Estimates, from a fitted model

For each compound: ML-estimated φ [eV]; ML-estimated total thermal conductivity [W/(m K)]; ML-estimated Debye temperature [K]; ML-estimated volume per atom [Å³]
Hf5Zn3O13 is 4.7, 4.8, 406, 12.7
FeH6SeC2Cl3 is 4.9, 1.6, 207, 14.5
La0.59Sr0.41B6 is 2.6, 47, 829, 10.1
Co2ZrO4 is 4.5, 3.5, 476, 11.2
InCoO3 is 5.3, 9, 467, 10.3
Ru2Au is 5.0, 46, 345, 14.8
CsLi3S2 [P-3m1, No. 164] is 3.0, 2.1, 322, 21
Y0.2Al0.8N is 4.2, 5.2, 695, 11.5
MgB6 [Pm-3m] is 4.1, 24, 1082, 8.5
LaGe3N5 [P212121, No. 19] is 4.9, 7.2, 501, 13.3
Na2Co2Ni2S5 is 4.2, 2.7, 275, 17.5
Al0.96Pd0.04 is 4.1, 90, 458, 16.8
CrSbTeSe2 is 4.9, 1.0, 203, 25
LaYRh3 is 3.0, 20, 229, 19.3
Ba5Zn5SeF19 is 4.8, 1.1, 302, 15.5
K6Nb2.11V1.89S22 is 4.5, 1.0, 219, 25